| Crystal | Symmetry | Method | Result |
|---|---|---|---|
| MoP2O6 | P4222 | ML-r2SCAN | estimated electronic band gap 2.28 eV |
| Ir2O3 | Pbca, #61 | ML-r2SCAN | electron effective mass m* 1.69 m0 |